Machine-learning estimates, not calculations

## diamond cubic Si, Cl_i-Cu_i complex
ML-HSE06 results
remark: shallow levels aren't counted
+1/0 level, VBM-referenced: 0.7 eV

## tungstenite (WS2) (P63/mmc), Si_W-Zn_W pair
ML-HSE06 results
remark: shallow levels aren't counted
transition level above valence band (0/-1): 0.34 eV

## monoclinic HfO2, Li substituting for Hf next to Si occupying one O site
ML-predicted HSE06 results
remark: shallow levels aren't counted
thermodynamic charge transition level (-1/-3) from the valence band: 4 eV

## diamond, complex of one Be atom in place of a host C atom and the Li interstitial at nearest-neighbour separation
ML-predicted HSE06 results
remark: shallow levels aren't counted
+1/0 level, VBM-referenced: 0.37 eV